# Learned estimates of DFT results (not simulated directly)

Calculations on SnLa4N2 (Cmcm) with ML-r²SCAN+rVV10 yield a shear modulus of 36.5 GPa.

With ML-r²SCAN+rVV10, we obtain for InAgSiSe4 (Pbca) a shear modulus of 14.7 GPa.

Calculations on Mn2Te3 (R-3) with ML-DFT-r2SCAN yield a shear modulus of 19.4 GPa.

Calculations on OsAg (Pm-3m) with ML-r²SCAN+rVV10 yield a shear modulus of 72 GPa.